Estimated by a model fitted to DFT

ML-r²SCAN+rVV10 gives hexagonal close-packed Lu(101̄1)/cubic TiW(100) [bcc (100)] a W_sep of 3.2 J/m^2. ML-r²SCAN+rVV10 gives tetragonal CuMnAs(100)/trigonal CaMg₂As₂(0001) (remark: this method failed a lab check: work of separation) a W_sep of 1.21 J/m^2. ML-r²SCAN+rVV10 predicts that a film of Nb(110) on SnO₂(110) (remark: this method failed a lab check: a work of adhesion's change between two substrates) has a W_sep of 3.01 J/m^2. ML-r²SCAN+rVV10 gives rhombohedral NiS(112̄0)/tetragonal CuAlSe₂(110) (remark: this method failed a lab check: work of separation) a W_sep of 1 J/m^2.